Approximate values: calculated results with some random noise added.

For reference, the approximate r²SCAN (Ansatz, on a learned potential's structure, grain ang: 14, mesh ang: 32, relaxed ang: 10) segregation energy per defect for the second structural variant of the Σ5(310) copper grain boundary with carbon occupying interstice 2 is about -0.20 eV.
The approximate r²SCAN result for the segregation energy per defect of the Ru(11-22) GB with C_i at site 3 is 0.02 eV.
For reference, the approximate LDA (VASP, on a learned potential's structure, mesh ang: 32) segregation energy per defect for the S-doped Cu Σ11(113) grain boundary with one loose-site substitution per 2-fold cell is about 0.07 eV.
The segregation energy per defect that approximate r²SCAN assigns to a Σ = 11 (113) CSL boundary in iridium with H inserted in void 1 and Cl in place of the tightly packed Ir atom is -1.16 eV.
Applied to a Σ5(310) Mo GB with O_Mo at the compressed site, approximate r²SCAN (Ansatz, on a learned potential's structure, mesh ang: 32) gives the segregation energy per defect as about -2.24 eV.
Question: For a Σ5(310) grain boundary in Mo with C at interstitial site 1, O at interstitial site 2 and N substituted at the tight site, what is the segregation energy per defect in approximate r²SCAN? Answer: about -2.11 eV.
For a Σ = 5 (310) CSL boundary in Mo containing one tight-site vacancy per 3-fold cell, approximate r²SCAN gives the segregation energy per defect as -0.57 eV.
The predicted segregation energy per defect for a Σ19(116) grain boundary in Cu, second form, with O in hole 1, using approximate r²SCAN (Ansatz, relaxing), is -1.02 eV.
Within the approximate HSE06 (Ansatz, on a learned potential's structure, mesh ang: 32) approximation, the segregation energy per defect for the Ru (20-21) GB with S_i (site 1) + O_Ru (loose site) takes the value -1.71 eV.
Question: For a Σ5 twist (100) grain boundary in Cu with S in hole 3 and its tight atom taken out, what is the segregation energy per defect in approximate r²SCAN? Answer: about -1.57 eV.
In the approximate r²SCAN (Ansatz, relaxing) description of a (20-21) grain boundary in Ru with O at interstitial site 1, C at interstitial site 3 and substitutional F at the expanded site, the segregation energy per defect is -1.56 eV.
For Mo Σ27(552) with C_i at site 2 and S_Mo at the tight GB site, the segregation energy per defect at the approximate HSE06 (VASP, on a learned potential's structure, coarse mesh) level of theory is about -2.6 eV.
The approximate r²SCAN (Ansatz, on a learned potential's structure, mesh ang: 32) result for the segregation energy per defect of a Σ5(310) grain boundary in Mo with C in hole 1 is about -2.42 eV.
